KMnTiIr₃ (space group P1̄) was studied in ML-hybrid DFT (HSE06), where its predicted electronic band gap equals 0.00 eV.

Rb₂LiTeCl₄F₁₉ (space group C2/c) was studied in ML-r2SCAN+rVV10, where its predicted electronic band gap equals 3.26 eV.

Within ML-DFT (r2SCAN), BeInGaTe4 (space group I-4) is found to have an optical dielectric constant calculated with r2SCAN of 8.7.

NiMnF₄ (space group P2) was studied in ML-r2SCAN+U and HSE06, where its static dielectric constant ε0 equals 6.45.

Within ML-DFT (r2SCAN), the Pt₃Tl–a-HfO₂ interface (remark: a learned potential made the glass; this method failed a lab check) is found to have an effective work function of 4.66 eV.

Cr (110) in contact with Li-terminated LiAlO₂ (101) was studied in ML-r2SCAN+rVV10 with HSE06 band edges, where its n-type Schottky barrier equals 1.86 eV.

A Te-on-Sb substitution (Te_Sb) in NaSrSb (space group F4̄3m) was studied in ML-hybrid DFT (HSE06) (remark: further charges may be stable), where its (0/-1) thermodynamic transition level above the valence band edge equals 2.09 eV.

Sr15GaHgP6IO12 (space group R3) was studied in ML-r2SCAN+rVV10, where its bulk elastic modulus equals 64 GPa.

Within ML-DFT (r2SCAN), the (112) face of HfTiZnN (space group Cmcm) is found to have a work function φ of 3.68 eV.

Within ML-r2SCAN+rVV10 with HSE06 band edges, Gd₂BiO₂ (101) on a Sb₂TeSe₂ (0001) substrate (remark: this method failed a lab check; 4f levels left out) is found to have an n-type Schottky barrier of -0.25 eV.

a-Si₀.₉Sr₀.₀₆Al₀.₀₄O₁.₅₄₃N₀.₂₅₁ was studied in ML-DFT (r2SCAN) (remark: a learned potential made the glass), where its energy of formation equals -2.63 eV/atom.

Within ML-r2SCAN with hybrid band edges, a film of a-AlNbO₄ on InGaSb₂ (remark: a learned potential made the glass; this method failed a lab check) is found to have a conduction band offset (barrier for electrons) of 1.94 eV.

BaGe₂F₆ (space group C2/m) was studied in ML-r2SCAN+rVV10, where its conduction-band effective mass equals 1.02 m0.

Within ML-hybrid DFT (HSE06), NaCu(SO₄)F·2H₂O (space group P2₁/m) is found to have a high-frequency dielectric constant ε∞ of 2.39.

Within ML-r2SCAN+rVV10, amorphous 64.9TiO₂–25Ta₂O₅–10.1Nb₂O₅ (mol%) (remark: a learned potential made the glass) is found to have a density of 5.58 g/cm^3.

The (202̄1) face of MAX-phase V₂GeC was studied in ML-DFT (r2SCAN), where its specific surface energy equals 1.97 J/m².

A dilute Zr solute in Au (space group Fm-3m) was studied in ML-DFT (r2SCAN), where its ΔH_sol (elemental solute reference) equals -1.84 eV.

R-3c Al2O3(01-12) on P-3m1 La2O2S(0001) was studied in ML-r2SCAN+rVV10 (remark: this method failed a lab check), where its work per unit area to separate the interface into two free surfaces equals 1.54 J/m².

Within ML-DFT (r2SCAN), CaMg₂MoN₄ (space group Pmn2₁) is found to have a static dielectric constant ε0 of 10.3.

Within ML-r2SCAN+rVV10 with HSE06 band edges, Rh (110) on a monoclinic ZrO₂ (110) substrate (remark: this method failed a lab check) is found to have an n-type Schottky barrier of 2.07 eV.

Within ML-DFT (r2SCAN), Cu2GaSeS2 (space group Cc) is found to have an elastic shear modulus of 29.1 GPa.

Within ML-DFT (r2SCAN), CsY6HfAu10 (space group Cmmm) is found to have a plasma energy of 3.27 eV.

Zr₃Ni (space group Pnma) was studied in ML-DFT (r2SCAN), where its formation energy equals -0.20 eV/atom.

Er₃Si₅ on 4H-SiC (0001) was studied in ML-r2SCAN with HSE06 band edges (remark: this method failed a lab check; 4f levels left out), where its n-type Schottky barrier equals 1.29 eV.

Within ML-r2SCAN+rVV10, BaPdS₂ (110) on a TiO₂ (110) [P4₂/mnm] substrate (remark: this method failed a lab check) is found to have a work per unit area to separate the interface into two free surfaces of 0.58 J/m².

Within ML-DFT (r2SCAN), Tm₅Lu₃O₁₂ (space group R3̄) is found to have a conduction-band effective mass of 0.47 m0.

Ho on Cu's site in wurtzite-stannite Cu2HgSiSe4 (in the growth that favours it most) was studied in ML-r2SCAN with HSE06 band edges (remark: further charges may be stable), where its formation energy (EF = Eg/2) equals 1.96 eV.

Co2CrAu (space group Fm-3m) was studied in ML-DFT (r2SCAN), where its plasma energy equals 4.17 eV.

Gd₃MnO₇ (space group Cmcm) was studied in ML-DFT-PBEsol, where its electrical resistivity at 300 K equals 113 μΩ cm.

Nb (110) on a TiN (100) substrate was studied in ML-r2SCAN+rVV10 (remark: this method failed a lab check), where its work per unit area to separate the interface into two free surfaces equals 2.78 J/m².

the interface of Zn₀.₅Cd₀.₅S₀.₁₈₇₅Se₀.₅₆₂₅Te₀.₂₅ with InₓAl₁₋ₓAs (x = 0.4375), coherently strained to (001)-oriented InP was studied in ML-HSE06 + spin-orbit coupling (remark: this method failed a lab check), where its barrier height for holes going from Zn₀.₅Cd₀.₅S₀.₁₈₇₅Se₀.₅₆₂₅Te₀.₂₅ to In₀.₄₃₇₅Al₀.₅₆₂₅As equals -0.26 eV.

Within ML-hybrid DFT (HSE06), potassium phosphide (K₃P) (space group P6₃/m) is found to have a formation energy of -0.26 eV/atom.